- Ba$_2$ScAlO$_5$ in P6$_3$/mmc, Ba diffusing interstitially, ion charge: 2, path: the easiest: ML-r2SCAN on a learned potential's paths migration energy barrier 0.59 eV
- V2Pd6Ca in Fmmm, Pd migration by the vacancy mechanism, path: the easiest: ML-r2SCAN on a learned potential's paths migration energy barrier 0.83 eV
- Ga$_2$ZrO$_5$ in C2/m, O vacancy hopping, ion charge: -2, path: the easiest: ML-HSE06 on a learned potential's paths migration energy barrier 0.83 eV
- MgSO$_3$ (magnesium sulfite) in Pnma, Mg diffusing interstitially, ion charge: 2, path: the easiest: ML-HSE06 on a learned potential's paths migration energy barrier 0.54 eV
- Se2Sc2O7 in I4/mmm, Sc migration by the vacancy mechanism, charge: 3, path: the easiest: ML-HSE06 on a learned potential's paths migration energy barrier 1.67 eV
- BeS (beryllium sulfide) in P6$_3$mc, Be vacancy hopping, ion charge: 2, path: the easiest: ML-r2SCAN on a learned potential's paths migration energy barrier 1.54 eV
- Lu$_3$Os in Pnma, Os diffusing interstitially, path: the easiest: ML-r2SCAN on a learned potential's paths migration energy barrier 0.99 eV
- Ba3Ca3As2P4 in P-62m, Ba migration by the vacancy mechanism, charge: 2, path: the easiest: ML-HSE06 on a learned potential's paths migration energy barrier 1.02 eV